These calculated values have been blurred a little, so none is exact

| Compound | Space group | Case | Functional | Remark | Result |
|---|---|---|---|---|---|
| wurtzite gallium nitride | #186 | Ca-for-Ga substitution next to a Zn-for-Ga substitution | approximate DFT-HSE06 | the host may rearrange around Ca_Ga–Zn_Ga(+1) | association energy (Ca_Ga (q = +1) + Zn_Ga (q = 0) ⇌ (Ca_Ga-Zn_Ga) (q = +1), positive means attraction) 0.4 eV |
| cubic Sc2O3 | Ia-3 | Si on Sc's site next to a vacancy of Sc | approximate DFT-HSE06 | - | association energy (Fermi energy at mid-gap, positive means attraction) 0.83 eV |
| zinc-blende cadmium telluride | #216 | Cl-for-Te substitution next to a P-for-Te substitution | approximate DFT-HSE06 | the host may rearrange around Cl_Te–P_Te(+2); the host may rearrange around P_Te(+1) | association energy (Cl_Te (q = +1) + P_Te (q = +1) ⇌ (Cl_Te-P_Te) (q = +2), positive means attraction) 0.38 eV |
| hexagonal La2O3 | P-3m1 | Y on La's site next to interstitial O | approximate DFT-HSE06 | - | association energy (Y_La (q = 0) + O_i (q = -2) ⇌ (Y_La-O_i) (q = -2), positive means attraction) 0.39 eV |
| HfZrO4 | Pc | La on Zr's site next to Mg on Hf's site, an ordered alloy | approximate DFT-HSE06 | the host may rearrange around La_Zr–Mg_Hf(+2); the host may rearrange around La_Zr(+1); the host may rearrange around Mg_Hf(+1); a lower state of Mg_Hf(+1) may be missing | association energy (La_Zr (q = +1) + Mg_Hf (q = +1) ⇌ (La_Zr-Mg_Hf) (q = +2), positive means attraction) 1.35 eV |
| 4H-silicon carbide | #186 | C on the Si site next to C on the Si site | approximate DFT-HSE06 | - | association energy (C_Si (q = 0) + C_Si (q = 0) ⇌ (C_Si-C_Si) (q = 0), positive means attraction) -0.04 eV |
| argutite (germanium dioxide) | - | Sb-for-Ge substitution next to a Sb-for-Ge substitution | approximate DFT-HSE06 | - | association energy (neutral pair from neutral constituents, positive means attraction) -0.31 eV |
| InGaZnO4 (IGZO) | #10 | O vacancy next to a H interstitial, an ordered alloy | approximate DFT-HSE06 | - | association energy (neutral pair from neutral constituents, positive means attraction) 0.55 eV |
| wurtzite AlN | P63mc | Be on Al's site next to C on N's site | approximate DFT-HSE06 | - | association energy (Be_Al (q = -1) + C_N (q = 0) ⇌ (Be_Al-C_N) (q = -1), positive means attraction) 0.14 eV |
| low quartz (silica) | - | F-for-O substitution next to a H interstitial | approximate DFT-HSE06 | - | association energy (F_O (q = +1) + H_i (q = -1) ⇌ (F_O-H_i) (q = 0), positive means attraction) 3.69 eV |
| wurtzite zinc oxide | - | F-for-O substitution next to a Ga-for-Zn substitution | approximate DFT-HSE06 | - | association energy (Fermi energy at the conduction band edge, positive means attraction) -0.96 eV |
| β-Si3N4 | P63/m | P on Si's site next to a vacancy of Si | approximate DFT-HSE06 | the host may rearrange around P_Si–v_Si(0); P_Si–v_Si can rearrange into a lower defect; v_Si can rearrange into a lower defect | association energy (neutral pair from neutral constituents, positive means attraction) 5.33 eV |
| beta-gallium oxide | - | In-for-Ga substitution next to a N-for-O substitution | approximate DFT-HSE06 | In_Ga–N_O(+5) can rearrange into a lower defect; the host may rearrange around In_Ga–N_O(+5); In_Ga–N_O(+5) may not be converged | association energy (In_Ga (q = 0) + N_O (q = +4) + h⁺ ⇌ (In_Ga-N_O) (q = +5), positive means attraction) -1.51 eV |
| hexagonal boron nitride | - | H interstitial next to a H interstitial | approximate DFT-HSE06 | - | association energy (neutral pair from neutral constituents, positive means attraction) 3.73 eV |
| diamond cubic Si | Fd-3m | C on Si's site next to interstitial Cu | approximate DFT-HSE06 | the host may rearrange around C_Si–Cu_i(-1) | association energy (C_Si (q = 0) + Cu_i (q = 0) + e⁻ ⇌ (C_Si-Cu_i) (q = -1), positive means attraction) -0.19 eV |
| cubic Y2O3 | Ia-3 | Ge on Y's site next to a vacancy of Y | approximate DFT-HSE06 | Ge_Y–v_Y(+2) can rearrange into a lower defect; the host may rearrange around Ge_Y–v_Y(+2); a lower state of Ge_Y–v_Y(+2) may be missing; the host may rearrange around v_Y(+2); a lower state of v_Y(+2) may be missing | association energy (Fermi level at the host's own trapped hole's level, positive means attraction) 0.34 eV |
| diamond (carbon) | - | substitutional O next to substitutional S | approximate DFT-HSE06 | - | association energy (O_C (q = 0) + S_C (q = +1) ⇌ (O_C-S_C) (q = +1), positive means attraction) 4.07 eV |
| polar orthorhombic hafnium oxide | #29 | F-for-O substitution next to a Si-for-Hf substitution | approximate DFT-HSE06 | some electrons of F_O–Si_Hf(-3) may be the host's own | association energy (F_O (q = -1) + Si_Hf (q = -2) ⇌ (F_O-Si_Hf) (q = -3), positive means attraction) 0.46 eV |
| zircon-type hafnium silicate | - | N-for-O substitution next to an Y-for-Hf substitution | approximate DFT-HSE06 | N_O–Y_Hf(+4) may not be converged; the host may rearrange around N_O–Y_Hf(+4); N_O(+5) may not be converged; the host may rearrange around N_O(+5) | association energy (N_O (q = +5) + Y_Hf (q = -1) ⇌ (N_O-Y_Hf) (q = +4), positive means attraction) 1.9 eV |
| germanium-I | - | substitutional B next to substitutional P | approximate DFT-HSE06 | - | association energy (neutral pair from neutral constituents, positive means attraction) 0.98 eV |
| corundum (alumina) | - | Si-for-Al substitution next to an Al vacancy | approximate DFT-HSE06 | Si_Al–v_Al(+3) can rearrange into a lower defect; the host may rearrange around Si_Al–v_Al(+3); Si_Al–v_Al can rearrange into a lower defect; v_Al(+2) can rearrange into a lower defect; the host may rearrange around v_Al(+2); v_Al can rearrange into a lower defect | association energy (Si_Al (q = +1) + V_Al (q = +2) ⇌ (Si_Al-V_Al) (q = +3), positive means attraction) -0.63 eV |
| ZB gallium arsenide | - | Si-for-Ga substitution next to a Zn-for-Ga substitution | approximate DFT-HSE06 | - | association energy (Fermi energy at the valence band edge, positive means attraction) 0.16 eV |
| zircon-type ZrSiO4 | - | P-for-Si substitution next to a P-for-Si substitution | approximate DFT-HSE06 | - | association energy (P_Si (q = -1) + P_Si (q = +1) ⇌ (P_Si-P_Si) (q = 0), positive means attraction) 0.55 eV |
| zinc-blende gallium phosphide | #216 | S-for-P substitution next to a Ga vacancy | approximate DFT-HSE06 | v_Ga can rearrange into a lower defect | association energy (S_P (q = +1) + V_Ga (q = -3) ⇌ (S_P-V_Ga) (q = -2), positive means attraction) 1.52 eV |